# Output of a DFT surrogate for real and hypothetical materials

formula	space group	method	result
AlRh<sub>7</sub>	Fm-3m	ML-r2SCAN	Debye temperature 493 K
LuSrO<sub>3</sub>	R-3c	ML-r²SCAN+U	v<sub>l</sub> 5.18 km s⁻¹
CuInMn	F-43m	ML-r2SCAN	wavelength at the reflectance minimum 486 nm
Rb2Mn3S4	Ibam	ML-r²SCAN+rVV10	vibrational Helmholtz free energy at 200 K 6.7 meV/atom
K<sub>2</sub>SrVMo<sub>7</sub>S<sub>19</sub>	P1	ML-r²SCAN and r²SCAN+rVV10	ionic dielectric constant ε<sub>ion</sub> 1.99
Fe<sub>2</sub>Nb<sub>2</sub>Al	R-3m	ML-r2SCAN	magnetization 0.003 T
BaAsSe3	P21/c	ML-r²SCAN+rVV10 and r²SCAN	intensity of the strongest infrared line 169 km/mol
Cs5SnSb10	Fdd2	ML-r²SCAN+rVV10	cohesive energy E<sub>c</sub> including the spin-orbit interaction 2.52 eV/atom
Cs<sub>4</sub>Ti<sub>5</sub>Ag<sub>6</sub>Te<sub>15</sub>	P-1	ML-r2SCAN	E 21.0 GPa
ScTiO	P4/nmm	ML-r2SCAN	C33 236 GPa
Mg<sub>3</sub>NbCr<sub>8</sub>	Immm	ML-r2SCAN	largest principal value of ω<sub>p</sub> 2.23 eV
Li<sub>14</sub>H<sub>18</sub>F<sub>6</sub>N<sub>2</sub>O<sub>2</sub>	R3	ML-r²SCAN+rVV10	VB1–VB2 splitting 0.008 eV
Rb2KScSb2	Ibam	ML-r²SCAN with spin–orbit coupling	SOC-corrected r2SCAN band gap 1.37 eV
La2Tm2SnTeO7	I4/mmm	ML-r2SCAN	m<sub>h</sub>* (ab plane) 0.51 m₀
Ag4Au4Ge	I4/mmm	ML-r2SCAN	V/N 17.5 Å³ per atom
Sr<sub>4</sub>TlGaSb<sub>2</sub>Se<sub>10</sub>	Cmc2<sub>1</sub>	ML-HSE06	predicted smallest valence-to-conduction band separation at the same k-point 1.55 eV